ML estimates for possibly hypothetical materials

Calculations on amorphous Al90Zr10 oxynitride with 42% N with ML-r2SCAN+rVV10 (remark: a learned potential made the glass) yield a ρ of 3.42 g/cm^3.
With ML-r2SCAN+rVV10, we obtain for amorphous Bi47Se38Si9Hf6 oxide (remark: a learned potential made the glass) a ρ of 6.58 g/cm^3.